Calculated results with some random noise added

formula, symmetry, case, method, remark, result
hexagonal lanthanum sesquioxide, "P-3m1, No. 164", Zr_La-Vac_O complex, approximate HSE06 hybrid DFT, -, (2+/1+) CTL above the VBM 4 eV
zinc-blende ZnS, -, "Zn-vacancy-assisted migration of Zn-site Sc, q=-1", approximate r2SCAN meta-GGA, -, barrier to long-range migration in three dimensions 1.76 eV
ZrSiO4, I41/amd, vacancy of O next to a vacancy of Zr, approximate HSE06 hybrid DFT, the host may rearrange around v_O–v_Zr(+2); v_O–v_Zr(+2) may not be converged; the host may rearrange around v_Zr(0), "binding energy ((Vac_O-Vac_Zr)^2+ formed from Vac_O^2+ + Vac_Zr^0, > 0 is attractive) 1.61 eV"
monoclinic zirconium(IV) oxide, "P21/c, No. 14", Ti_Zr-Vac_O complex, approximate HSE06 hybrid DFT, -, "binding energy ((Ti_Zr-Vac_O)^1- formed from Ti_Zr^1- + Vac_O^0, > 0 is attractive) 0.47 eV"
zircon-type hafnium(IV) silicate, -, "migration of the P interstitial, q=+5", approximate HSE06 hybrid DFT, "r2SCAN's barrier changed by -0.31 eV from the smaller supercell to the larger, so it may not be converged in the cell's size; In r2SCAN a form with the displaced host atom further from the guest, or the host further rearranged, lies up to 0.6 eV below the lowest compact form", migration barrier along [0 0 1] 1.78 eV
Si, Fd-3m, "Zr migration by the interstitial mechanism, diamond-cubic, charge +1, unpaired electrons: 3", approximate r2SCAN meta-GGA, "If the spin changes on the way, to 1 unpaired electrons, the barrier in r2SCAN could be as low as 2.15 eV; If the spin changes on the way, to 1 unpaired electrons, the barrier in HSE06 could be as low as 2.20 eV", barrier to long-range migration in three dimensions 2.22 eV
wurtzite GaN, P63mc, Al on Ga's site next to Cd on Ga's site, approximate HSE06 hybrid DFT, -, (0/1−) CTL above the VBM 0.16 eV
alpha-quartz germanium(IV) oxide, "P3121, No. 152", Al_Ge-Vac_O complex, approximate HSE06 hybrid DFT, a lower state of Al_Ge–v_O(+2) may be missing, "binding energy ((Al_Ge-Vac_O)^2+ formed from Al_Ge^0 + Vac_O^2+, > 0 is attractive) 0.79 eV"
wurtzite AlN, P63mc, B on Al's site next to a vacancy of Al, approximate HSE06 hybrid DFT, B_Al–v_Al can rearrange into a lower defect, (0/1−) CTL above the VBM 1.63 eV
monoclinic ordered Hf0.5Zr0.5O2, "Pc, No. 7", "Mg_Hf-Sc_Hf complex, ordered alloy", approximate HSE06 hybrid DFT, the host may rearrange around Mg_Hf–Sc_Hf(+2); the host may rearrange around Mg_Hf–Sc_Hf(+1), (2+/1+) CTL above the VBM -0.12 eV
β-Si3N4, P63/m, Hf on Si's site next to Si on N's site, approximate HSE06 hybrid DFT, some electrons of Hf_Si–Si_N(-3) may be the host's own, (2−/3−) CTL above the VBM 4.56 eV
monoclinic InGaZnO4 (indium gallium zinc oxide), "P2/m, No. 10", "W_In-H_i complex, ordered alloy", approximate HSE06 hybrid DFT, -, "binding energy ((W_In-H_i)^2+ formed from W_In^1+ + H_i^1+, > 0 is attractive) -0.3 eV"
fluorite calcium difluoride, -, Y_Ca-F_i complex, approximate HSE06 hybrid DFT, the host may rearrange around Y_Ca–F_i(-1); the host may rearrange around Y_Ca–F_i(-2), (1−/2−) CTL below the CBM 0.58 eV
alpha-aluminum(III) oxide, -, C_O-Ca_Al complex, approximate HSE06 hybrid DFT, -, "binding energy (EF at midgap, > 0 is attractive) -0.17 eV"
WC-type tantalum(III) nitride, -, N-vacancy-assisted migration of N-site P, approximate r2SCAN meta-GGA, -, migration barrier within the (0 0 1) plane 5.42 eV
CdTe, F-43m, "H migration by the interstitial mechanism, zinc-blende, charge -1", approximate r2SCAN meta-GGA, -, barrier to long-range migration in three dimensions 0.72 eV
monoclinic hafnium(IV) oxide, -, Nb_Hf-S_O complex, approximate HSE06 hybrid DFT, a level of Nb_Hf–S_O may be missing, (0/1−) CTL above the VBM 4.55 eV
cubic scandium sesquioxide, -, F_O-Zr_Sc complex, approximate HSE06 hybrid DFT, -, (1+/0) CTL below the CBM 1.19 eV
zinc-blende GaAs, F-43m, Cu on Ga's site next to Ga on As's site, approximate HSE06 hybrid DFT, Cu_Ga–Ga_As can rearrange into a lower defect, (0/1−) CTL above the VBM 0.2 eV
bixbyite diindium trioxide, -, point defect W_In, approximate HSE06 hybrid DFT, at or just beyond a band edge in HSE06, (3+/2+) CTL above the VBM 2.65 eV
C, Fd-3m, B on C's site next to interstitial H, approximate HSE06 hybrid DFT, -, "binding energy ((B_C-H_i)^0 formed from B_C^1- + H_i^1+, > 0 is attractive) 2.53 eV"
BAs, F-43m, "Be migration by the vacancy mechanism, zinc-blende, on B's site, paired with a vacancy of B, charge -4", approximate r2SCAN meta-GGA, "The guest and the vacancy have formal charges of one sign, so they may repel, and be kept together only by the definition; In r2SCAN a form with the empty site further from the guest, or the host further rearranged, lies up to 0.3 eV below the lowest compact form; The r2SCAN search in 216 sites also met a path whose top is at only about 3.1 eV", barrier to long-range migration in three dimensions 3.5 eV
cubic yttrium sesquioxide, "Ia-3, No. 206", Si_Y-H_i complex, approximate HSE06 hybrid DFT, -, "binding energy (Fermi level at the host's own trapped hole's level, > 0 is attractive) -0.03 eV"
4H-carborundum, -, As_Si-S_C complex, approximate HSE06 hybrid DFT, -, "binding energy ((As_Si-S_C)^3+ formed from As_Si^1+ + S_C^2+, > 0 is attractive) -1.27 eV"